Estimates, from a fitted model

# ML-estimated lattice constant c [nm]; ML-estimated melting point T_m [kelvin]
KNiFeF6 (space group P321) 0.824 1100
DyCuOSe (space group P4/nmm) 0.839 1800
ZnMnAl4S8 (space group P-4) 0.935 1500
MnCa2O2Cl2 (space group I4/mmm) 1.612 1500
Mn0.6Cu0.4Hg (space group P6_3/mmc) 0.5004 880
Sr3NiFeO6 (space group R-3c) 1.117 1800
CoLuAsO (space group P4/nmm) 0.907 1800
Ga3AuBa (space group I4mm) 1.098 1100
Tb0.79Gd0.21RhIn5 (space group P4/mmm) 0.838 1400
Ni3TbSr2O6 (space group P4/mmm) 0.816 1900
Li0.04Na0.96InTe2 (space group I-42d) 0.930 920
Rb2Al6Te14Sn3 (space group P-3m1) 1.028 1000
Na3Ag3As2 (space group R-3m) 1.897 900
B2Ba3O6 (space group R-3c) 1.472 1500
Rb2CuCl1.2Te2.8 (space group I4/mmm) 1.630 760
AgON (space group R3m) 0.879 520
NdMnSn (space group P63mc) 0.771 1500
RbMgSb (space group P4/nmm) 0.818 1200
CrYGe3 (space group P6_3/mmc) 0.571 1300
CoScAs (space group P-62m) 0.3592 1700
SnLiGa (space group P6_3mc) 0.744 770
SrMg2As2 (space group P-3m1) 0.702 1700
Ni2Nd5Sb (space group I4/mcm) 0.827 1200
Pb2RbCl5 (space group I4/mcm) 1.491 740
Sr11C10O31 (space group I4/mmm) 0.987 1400
EuScIn (space group P63/mmc) 0.944 1400
NiSb2S6 (space group P4_2/mnm) 0.805 880
Ti5.032Al0.432Si2.286Ge0.25 (space group P6_3/mcm) 0.569 2100
GdFe3Al4O12 (space group R32) 1.083 1800
SrAs2Cu2O8 (space group I-42d) 0.995 1400
Ti4.3Ta0.7AlC4 (space group P63/mmc) 2.550 2700
Mo3K3Si2O13 (space group P-62c) 0.743 1200